Surrogate-model predictions

With ML-estimated r2SCAN+rVV10, we obtain for PdTe(10-10) [P63/mmc] grown on Sr2Ru3O10(100) [C2/m] a work of separation of 0.73 J/m². Calculations on P-4m2 AlInAs2(100) [zincblende (110)] on Fd-3m ZnCr2O4(110) with ML-estimated r2SCAN+rVV10 yield a work of separation of 1.85 J/m². Calculations on AcH2(110) [Fm-3m] grown on Ti8C5(0001) [R-3m] with ML-estimated r2SCAN+rVV10 yield a work of separation of 1.76 J/m². Calculations on I41/a CaWO4(101) on Pbam Pb3O4(110) with ML-estimated r2SCAN+rVV10 yield a work of separation of 0.8 J/m².